Machine-learning estimates, not calculations

surrogate r2SCAN+rVV10 run on trigonal CaMg2As2(10-11) on a cubic Mg2Si(111) substrate finished: work of separation = 1 J/m²
surrogate r2SCAN+rVV10 run on cubic ZrW2(111) on a cubic Pd3Sn(111) substrate finished: work of separation = 4.3 J/m²
surrogate r2SCAN+rVV10 run on cubic LaH2(111) on a cubic ScS(100) substrate finished: work of separation = 0.9 J/m²
surrogate r2SCAN+rVV10 run on cubic Mo3Si(110) on an orthorhombic Cu2GeTe3(010) substrate finished: work of separation = 2.7 J/m²
surrogate r2SCAN+rVV10 run on cubic Pd3Sn(100) on an orthorhombic AuSn4(010) substrate finished: work of separation = 2.8 J/m²
surrogate r2SCAN+rVV10 run on tetragonal V8N(110) on a cubic AlAs(110) substrate (remark: this method failed a lab check: work of separation) finished: work of separation = 2.6 J/m²
surrogate r2SCAN+rVV10 run on hexagonal MgB2(0001) on a rhombohedral Bi(0001) substrate finished: work of separation = 1 J/m²
surrogate r2SCAN+rVV10 run on tetragonal NbIr(100) on a monoclinic Ba2Bi2O5(10-1) substrate (remark: this method failed a lab check: work of separation) finished: work of separation = 2.4 J/m²
surrogate r2SCAN+rVV10 run on P3m1 CuScS2(11-20) on P21/m HfSe3(001) finished: work of separation = 0.3 J/m²
surrogate r2SCAN+rVV10 run on cubic VIr3(100) on a hexagonal Sc5Si3(10-10) substrate finished: work of separation = 5.1 J/m²
surrogate r2SCAN+rVV10 run on cubic HoTl(110) on a cubic YIr2(110) substrate finished: work of separation = 3.6 J/m²
surrogate r2SCAN+rVV10 run on tetragonal Pd4S(110) on a monoclinic Ag2ZnSiO4(010) substrate (remark: this method failed a lab check: work of separation) finished: work of separation = 2.3 J/m²
surrogate r2SCAN+rVV10 run on BeO(10−10) (wurtzite type) with a RuAl(110) overlayer (remark: this method failed a lab check: a work of adhesion's change between two substrates) finished: work of separation = 1 J/m²
surrogate r2SCAN+rVV10 run on tetragonal ZrSiS(001) on a cubic PaAs(100) substrate finished: work of separation = 1.1 J/m²
surrogate r2SCAN+rVV10 run on hexagonal WC(10-11) on a hexagonal ZnO(0001)A substrate (remark: this method failed a lab check: work of separation) finished: work of separation = 3.4 J/m²
surrogate r2SCAN+rVV10 run on cubic Cu3VSe4(100) on a cubic RbAu(100) substrate finished: work of separation = 1 J/m²